Estimated by a model fitted to DFT

Task: estimate the ML-r2SCAN+rVV10 result for the bcc W(110)/PtSb(10$\bar{1}$1) interface.
Answer: work of separation 3.4 J/m²

Q: What does ML-r2SCAN+rVV10 give for the Er(0001)/W$_2$C(101) interface?
A: The work of separation is 4.3 J/m².

Task: estimate the ML-r2SCAN+rVV10 result for Pd(111) on SiC(110) (zinc blende structure) (remark: this method failed its lab check).
Answer: work of separation 3.8 J/m²

Task: estimate the ML-r2SCAN+rVV10 result for the Ba$_3$V$_2$O$_8$(0001)/CaSc$_2$O$_4$(001) interface.
Answer: work of separation 0.8 J/m²

Q: What does ML-r2SCAN+rVV10 give for I4/mmm La2O2Te(103) on P42/mnm TiO2(100)?
A: The work of separation is 1.1 J/m².

Task: estimate the ML-r2SCAN+rVV10 result for the Ni$_2$B(110)/BeSe(110) interface (remark: this method failed a lab check: work of separation).
Answer: work of separation 1.7 J/m²

Task: estimate the ML-r2SCAN+rVV10 result for the HoTl(110)/NbIr$_3$(100) interface.
Answer: work of separation 4.2 J/m²

Q: What does ML-r2SCAN+rVV10 give for Sc(0001) bonded to ZnO(10$\bar{1}$0) (remark: this method failed a lab check: a work of adhesion's change between two substrates)?
A: The work of separation is 2.7 J/m².